Task: estimate the ML-HSE06 + spin-orbit coupling result for the Si/Si₀.₈₇₅Ge₀.₀₆₂₅Sn₀.₀₆₂₅ interface on Ge(110) (remark: this method failed a lab check).
Answer: barrier height for electrons going from Si to Si₀.₈₇₅Ge₀.₀₆₂₅Sn₀.₀₆₂₅ 0.11 eV

Q: What does ML-HSE06 + spin-orbit coupling give for the Al₀.₈₇₅Ga₀.₁₂₅As₀.₆₂₅Sb₀.₃₇₅/In₀.₁₂₅Al₀.₅₆₂₅Ga₀.₃₁₂₅Sb interface on InP(001) (remark: this method failed a lab check)?
A: The barrier height for electrons going from Al₀.₈₇₅Ga₀.₁₂₅As₀.₆₂₅Sb₀.₃₇₅ to In₀.₁₂₅Al₀.₅₆₂₅Ga₀.₃₁₂₅Sb is 0.06 eV.

Q: What does ML-HSE06 + spin-orbit coupling give for AlAs0.25P0.75/Zn0.375Cd0.625S on GaAs(001) (remark: this method failed a lab check)?
A: The barrier height for electrons going from AlAs₀.₂₅P₀.₇₅ to Zn₀.₃₇₅Cd₀.₆₂₅S is -0.29 eV.

Task: estimate the ML-HSE06 + spin-orbit coupling result for the Hg₀.₁₂₅Zn₀.₈₇₅S₀.₃₁₂₅Se₀.₆₈₇₅/AlAs₀.₈₁₂₅P₀.₁₂₅Sb₀.₀₆₂₅ interface on Ge(110) (remark: this method failed a lab check).
Answer: barrier height for electrons going from Hg₀.₁₂₅Zn₀.₈₇₅S₀.₃₁₂₅Se₀.₆₈₇₅ to AlAs₀.₈₁₂₅P₀.₁₂₅Sb₀.₀₆₂₅ 0.37 eV

Task: estimate the ML-HSE06 + spin-orbit coupling result for GaAs0.125P0.875/In0.875Al0.125P on GaAs(001) (remark: this method failed a lab check).
Answer: barrier height for electrons going from GaAs₀.₁₂₅P₀.₈₇₅ to In₀.₈₇₅Al₀.₁₂₅P -0.06 eV

Q: What does ML-HSE06 + spin-orbit coupling give for the AlGaSb (Al content 93.75%)/InAlSb (In content 25%) interface on GaSb(001) (remark: this method failed a lab check)?
A: The barrier height for electrons going from Al₀.₉₃₇₅Ga₀.₀₆₂₅Sb to In₀.₂₅Al₀.₇₅Sb is 0.00 eV.

Q: What does ML-HSE06 + spin-orbit coupling give for InAs/Al0.8125Ga0.1875As0.4375Sb0.5625 on GaSb(001) (remark: this method failed a lab check)?
A: The barrier height for electrons going from InAs to Al₀.₈₁₂₅Ga₀.₁₈₇₅As₀.₄₃₇₅Sb₀.₅₆₂₅ is 1.14 eV.

Task: estimate the ML-HSE06 + spin-orbit coupling result for the In₀.₃₇₅Al₀.₄₃₇₅Ga₀.₁₈₇₅As/InGaP (In content 93.75%) interface on In₀.₁₈₇₅Ga₀.₈₁₂₅Sb(001) (remark: this method failed a lab check).
Answer: barrier height for electrons going from In₀.₃₇₅Al₀.₄₃₇₅Ga₀.₁₈₇₅As to In₀.₉₃₇₅Ga₀.₀₆₂₅P -0.06 eV

Task: estimate the ML-HSE06 + spin-orbit coupling result for the InGaAs (In content 50%)/Hg₀.₁₂₅Cd₀.₈₁₂₅Mg₀.₀₆₂₅S₀.₉₃₇₅Se₀.₀₆₂₅ interface on GaAs(001) (remark: this method failed a lab check).
Answer: barrier height for electrons going from In₀.₅Ga₀.₅As to Hg₀.₁₂₅Cd₀.₈₁₂₅Mg₀.₀₆₂₅S₀.₉₃₇₅Se₀.₀₆₂₅ -0.27 eV

Task: estimate the ML-HSE06 + spin-orbit coupling result for the In₀.₁₂₅Ga₀.₈₇₅As₀.₂₅Sb₀.₇₅/Al₀.₇₅Ga₀.₂₅As₀.₀₆₂₅Sb₀.₉₃₇₅ interface on Al₀.₈₁₂₅Ga₀.₁₈₇₅Sb(001) (remark: this method failed a lab check).
Answer: barrier height for electrons going from In₀.₁₂₅Ga₀.₈₇₅As₀.₂₅Sb₀.₇₅ to Al₀.₇₅Ga₀.₂₅As₀.₀₆₂₅Sb₀.₉₃₇₅ 0.85 eV

Task: estimate the ML-HSE06 + spin-orbit coupling result for the AlAsP (P content 12.5%)/MgSSe (Se content 18.75%) interface on Si₀.₁₈₇₅Ge₀.₈₁₂₅(001) (remark: this method failed a lab check).
Answer: barrier height for electrons going from AlAs₀.₈₇₅P₀.₁₂₅ to MgS₀.₈₁₂₅Se₀.₁₈₇₅ 0.22 eV

Q: What does ML-HSE06 + spin-orbit coupling give for the In₀.₈₁₂₅Ga₀.₁₈₇₅As₀.₈₇₅Sb₀.₁₂₅/Al₀.₁₂₅Ga₀.₈₇₅As₀.₀₆₂₅Sb₀.₉₃₇₅ interface on AlSb(001) (remark: this method failed a lab check)?
A: The barrier height for electrons going from In₀.₈₁₂₅Ga₀.₁₈₇₅As₀.₈₇₅Sb₀.₁₂₅ to Al₀.₁₂₅Ga₀.₈₇₅As₀.₀₆₂₅Sb₀.₉₃₇₅ is 0.83 eV.

Q: What does ML-HSE06 + spin-orbit coupling give for the InAlSb (In content 37.5%)/In₀.₉₃₇₅Ga₀.₀₆₂₅As₀.₆₂₅P₀.₃₇₅ interface on In₀.₂₅Al₀.₇₅As(001) (remark: this method failed a lab check)?
A: The barrier height for electrons going from In₀.₃₇₅Al₀.₆₂₅Sb to In₀.₉₃₇₅Ga₀.₀₆₂₅As₀.₆₂₅P₀.₃₇₅ is -0.64 eV.

Task: estimate the ML-HSE06 + spin-orbit coupling result for the SiGe (Ge content 87.5%)/MgS interface on ZnS₀.₁₂₅Se₀.₈₇₅(001) (remark: this method failed a lab check).
Answer: barrier height for electrons going from Si₀.₁₂₅Ge₀.₈₇₅ to MgS 0.45 eV

Q: What does ML-HSE06 + spin-orbit coupling give for InAs0.375P0.625/In0.25Al0.75As0.3125Sb0.6875 on InSb(110) (remark: this method failed a lab check)?
A: The barrier height for electrons going from InAs₀.₃₇₅P₀.₆₂₅ to In₀.₂₅Al₀.₇₅As₀.₃₁₂₅Sb₀.₆₈₇₅ is 1.00 eV.

Task: estimate the ML-HSE06 + spin-orbit coupling result for In0.1875Ga0.8125P/AlAs0.125Sb0.875 on GaSb(001) (remark: this method failed a lab check).
Answer: barrier height for electrons going from In₀.₁₈₇₅Ga₀.₈₁₂₅P to AlAs₀.₁₂₅Sb₀.₈₇₅ 0.93 eV